Estimates for ideal, clean interfaces

With ML-r2SCAN+rVV10, we obtain for cubic zirconia(111) on a rhombohedral molybdenum disulfide (0001) substrate a work of separation of 0.4 J m-2. With ML-r2SCAN+rVV10, we obtain for face-centered cubic platinum(100) on a cubic LaPt2(111) substrate a work of separation of 4.4 J m-2. Calculations on trirutile-type magnesium bismuthate (100) on a trigonal beryllium fluoride (10-10) substrate with ML-r2SCAN+rVV10 yield a work of separation of 1.6 J m-2. Calculations on rhombohedral PdCoO2(01-12) on a hexagonal chromium aluminum carbide (10-10) substrate with ML-r2SCAN+rVV10 yield a work of separation of 2.5 J m-2.